Values estimated by a neural network for real and hypothetical materials:

Crystal  Symmetry  System  Method  Remark  Result
largely disordered Zr3Pt gate electrode on a-Al2O3, interfacial oxygen 7 nm⁻²  -  -  ML-DFT (r2SCAN)  a learned potential made the glass  unrelaxed interfacial separation energy per unit area 3.00 J/m^2
Hf3Ni8Ga  R3m  -  ML-DFT (r2SCAN)  -  room-temperature resistivity 71 μΩ·cm
SrPdGe  P213  neutral strontium vacancy, Sr-rich  ML-DFT (r2SCAN)  -  E_f 3.30 eV
Sr2Cu6Si5 (0001)  P-31m  -  ML-DFT (r2SCAN)  -  E_vac − EF 2.24 eV
YBi3Se6  P21/m  -  ML-r²SCAN+rVV10  -  enthalpy of formation -0.84 eV per atom
In2TlP3  I-4m2  -  ML-r²SCAN+rVV10  without LO-TO splitting  highest-frequency Γ mode without LO–TO splitting 341 cm^-1
TiPd3Au2  Cmmm  -  ML-DFT (r2SCAN)  -  Drude plasma frequency 3.45 eV
CaHfWO6 (0001)  P-31c  -  ML-DFT (r2SCAN)  -  ionization potential 6.11 eV
Ti5Cu3Pd2Pt10 (11-20)  P3m1  -  ML-r²SCAN+rVV10  -  surface energy 2.37 J/m^2
BaBeGe  P63/mmc  (0001) surface  ML-DFT (r2SCAN)  -  E_vac − EF 1.50 eV
amorphous Si54Al24Y22 oxide  -  -  ML-hybrid DFT (HSE06)  a learned potential made the glass  predicted band gap including tail states 5.78 eV
Hf3As2  Pnma  (001) surface  ML-DFT (r2SCAN)  -  surface energy 1.57 J/m^2
Ia-3 Gd2O3(110) on Pnma LaScO3(100)  -  -  ML-r²SCAN+rVV10 with HSE06 band edges  4f levels left out  valence band offset Ev(Gd2O3) − Ev(LaScO3) 0.13 eV
a-Al0.57B0.34Si0.09O1.55  -  -  ML-r²SCAN+rVV10  a learned potential made the glass  formation energy -2.94 eV per atom
AuMo6Te6  C2/m  single Au ↔ Mo site swap, charge: 0  ML-DFT (r2SCAN)  -  close anti-site pair energy 2.77 eV
CoIrZnSn  P4mm  -  ML-DFT (r2SCAN)  -  modulus of rigidity 64 GPa